# Surrogate-model predictions for real and hypothetical materials (not simulated directly)

Calculations on ordered BaSe$_{0.75}$S$_{0.25}$ (P4/mmm, tetragonal) with ML-r2SCAN+rVV10 yield a valence-band hole effective mass of 0.9 mₑ. With ML-r2SCAN+rVV10, we obtain for C17H13BrO2Se (P-1) (at 300 K) a lattice thermal conductivity κ$_{pure}$ of isotopically pure material of 1.4 W m-1 K-1. Calculations on melt-quenched amorphous Ge$_{0.83}$Zn$_{0.09}$Si$_{0.08}$O$_{1.91}$ with ML-r2SCAN+rVV10 (remark: a learned potential made the glass) yield an E$_{form}$ of -1.8 eV per atom. With ML-r2SCAN with HSE06's shift, we obtain for amorphous Nb49Pd28Al23 oxide (remark: a learned potential made the glass; this method failed a lab check) an estimated optical band gap (Tauc) of 3.8 eV. Calculations on the Pd-In-Bi compound Pd$_{12}$In$_{3}$Bi (P4/mmm, tetragonal) with ML-r2SCAN yield a plasma energy ħω_p of 3.3 eV. Calculations on the strontium zirconium platinum selenide SrZr$_{2}$PtSe$_{9}$ (P-31m, trigonal) with ML-DD-RSH-CAM with spin-orbit coupling yield an estimated electronic band gap of 1.4 eV. With ML-r2SCAN, we obtain for the (100) surface of intermetallic Ca5CePd6 (Amm2) a work function φ of 2.8 eV. With ML-r2SCAN and r2SCAN+rVV10, we obtain for Ba3LaInO6 (R-3c) an ε$_{s}$ of 18. With ML-r2SCAN, we obtain for a pair of Al_Si and Si_Al antisite defects in aluminum silicide Al$_{6}$Si$_{5}$ (R-3c, rhombohedral) (charge: 0) a total energy change on exchanging the positions of two nearby atoms of 0.9 eV. With ML-r2SCAN, we obtain for Ba$_{6}$Y$_{6}$Mn$_{2}$CuS$_{18}$ (Ibam, orthorhombic) (remark: without LO-TO splitting) a top zone-centre optical mode of 351 1/cm. With ML-PBEsol, we obtain for a neutral Pt-site vacancy in Ir-Pt-Al compound IrPt$_{3}$Al$_{2}$ (P6/mmm, hexagonal) (μ_Pt at the Pt-rich limit) a formation energy of 1.6 eV. Calculations on the (112) surface of Nb-Ru-Ga compound Nb$_{2}$Ru$_{2}$Ga (Immm, orthorhombic) with ML-r2SCAN yield a NH$_{3}$ adsorption energy (r2SCAN) of -1.2 eV. Calculations on the a-SiO$_{2}$/a-HfO$_{2}$ interface with SrO_x interlayer (Sr dose 10.9×10¹⁴ cm⁻²) with ML-r2SCAN (remark: a learned potential made the glass; this method failed a lab check; the HfO2 is largely crystalline) yield a threshold-voltage change (ΔV$_{TH}$) of -1.15 V. With ML-r2SCAN, we obtain for LaMoBO$_{6}$ (P2$_{1}$, monoclinic) (remark: without LO-TO splitting) a top zone-centre optical mode of 1337 1/cm. Calculations on Sr3In6AsP7 (R-3c) with ML-r2SCAN+rVV10 yield a rigidity modulus of 32 GPa. Calculations on the (001) surface of aluminum magnesium oxide Al$_{4}$MgO$_{7}$ (Pmmn, orthorhombic) (from the bulk band edges) with ML-HSE06 yield an ionization potential of 9.2 eV.